junction between HgSe and Zn0.4375Cd0.5625Se0.1875Te0.8125, coherently strained to (110)-oriented ZnTe by ML-HSE06 + spin-orbit coupling (remark: this method failed a lab check) -> VBM of HgSe relative to Zn0.4375Cd0.5625Se0.1875Te0.8125 -0.20 eV